# Output of a DFT surrogate for materials that may not exist

Formula	Symmetry	Functional	Interband ε2 (0.75 eV)
tetragonal FeScV₂	#139	ML-r2SCAN	43